crystal  symmetry  system  functional  remark  result
MgPuCl6  C2/m  -  ML-r²SCAN+rVV10  -  effective mass of electrons 14 m_0
a-Bi–Lu–O–N (30 at.% Bi, 15.5 at.% Lu, 27.3 at.% O and 27.3 at.% N)  -  -  ML-r²SCAN+rVV10  a learned potential made the glass  gravimetric density 8.6 g/cm3
a-P20.2Zn9.6Sn3.3O66.8  -  -  ML-r²SCAN+rVV10  a learned potential made the glass  E 59 GPa
Sn2Co3SeS  No. 160  -  ML-r²SCAN  -  bulk elastic modulus 101 GPa
Zn7Mg3Li10N10  No. 31  -  ML-HSE  -  predicted energy band gap 2.1 eV
AgNbO3/KNbO3 heterostructure, pseudomorphic on CaHfO3(001)  -  -  an ML model of a dielectric-dependent hybrid + SOC  this method failed a lab check  CBM of KNbO3 relative to AgNbO3 0.0 eV
film of TaRu on AlGaN2(0001)  -  -  ML-r²SCAN with HSE06 band edges  this method failed a lab check  n-type barrier height 1.5 eV
amorphous Sb57Ga35Hf8 oxide  -  -  ML-r²SCAN  a learned potential made the glass  static relative permittivity 14
InAl2As2P  No. 6  for T = 300 K  ML-r²SCAN+rVV10  -  k_L (no isotope scattering) 25 W m⁻¹ K⁻¹
BaSiN2(010)/MoSe2(0001), fit 2  -  -  ML-r²SCAN+rVV10 with HSE06 band edges  -  VBM of BaSiN2 relative to MoSe2 0.6 eV
Lu3ONS2  No. 12  -  ML-HSE  -  predicted energy band gap 3.2 eV
PdGa2Co  No. 63  (150) surface plane  ML-r²SCAN  -  E_surf 1.3 J/m^2
Sn2RhRuPr2  No. 115  (001) surface plane  an ML model of the study of adsorption in HSE06 (starting from r²SCAN's structures)  -  hybrid-DFT (HSE06) adsorption energy for *N 0.1 eV
N3Co  No. 223  vacancy-mediated N self-diffusion, path: the easiest  ML-r²SCAN on a learned potential's paths  -  E_m 0.9 eV
In9Te5Au3Se10  Fddd  -  ML-r²SCAN+rVV10  -  hole effective mass m_p* 1.0 m_0
AlN(10-10)/Ge(111)  -  -  ML-r²SCAN+rVV10 with HSE06 band edges  -  VBM of AlN relative to Ge -3.0 eV
ScZnTlS3  No. 63  vacancy-mediated Sc self-diffusion, ion charge: 1, path: the easiest  ML-r²SCAN+rVV10 on a learned potential's paths  -  E_m 1.8 eV
Ta2Ba2O7  No. 63  barium–tantalum anti-site defect pair, charge: 0  ML-r²SCAN  -  site-exchange energy for two neighboring atoms 5.0 eV
FeAlP2O8  No. 119  (100) surface plane, from the bulk band edges  ML-r²SCAN+U  -  E_vac − E_VBM 8.7 eV
PbTiO3/SrxPb1−xTiO3 (x = 0.5) heterostructure, pseudomorphic on Ba0.5Sr0.5Zr0.75Hf0.25O3(001)  -  -  an ML model of a dielectric-dependent hybrid + SOC  this method failed a lab check  CBM of Sr0.5Pb0.5TiO3 relative to PbTiO3 0.1 eV
Pb4Se3S  P4/mmm  (001) surface  ML-r²SCAN+rVV10  -  E_vac − E_VBM 4.6 eV
PbIrHo  No. 189  (10-12) surface plane  ML-r²SCAN  -  E_surf 1.1 J/m^2
Cu3Ge(100) on SrCN2(11-20)  -  -  ML-r²SCAN+rVV10  this method failed a lab check  ideal work of separation 0.7 J/m^2
Pt2RhGa  Fmmm  -  ML-r²SCAN  -  plasma frequency 3.8 eV